A fitted model's guesses for known or invented materials.

ML-r2SCAN predicts that Ag10Ga9Al6La5 (space group Fmmm, No. 69) has a plasma frequency of 3.3 eV. ML-r2SCAN gives AuRhLa (space group Immm, No. 71) a plasma frequency of 3.3 eV. ML-r2SCAN gives Sn2Co10Sc21La3 (space group Fmm2, No. 42) a plasma frequency of 1.3 eV. ML-r2SCAN gives Sr2IrIn5 (space group P4332) a plasma frequency of 2.5 eV. ML-r2SCAN predicts that SnCeLi (space group P63mc, No. 186) has a plasma frequency of 0.6 eV. ML-r2SCAN gives IrFe3Ti4 (space group P4/mmm, No. 123) a plasma frequency of 3.9 eV. ML-r2SCAN predicts that Zn2RhMg8 (space group Immm, No. 71) has a plasma frequency of 5.3 eV. ML-r2SCAN gives GaBiSbAu7 (space group Fm-3m, No. 225) a plasma frequency of 5.6 eV.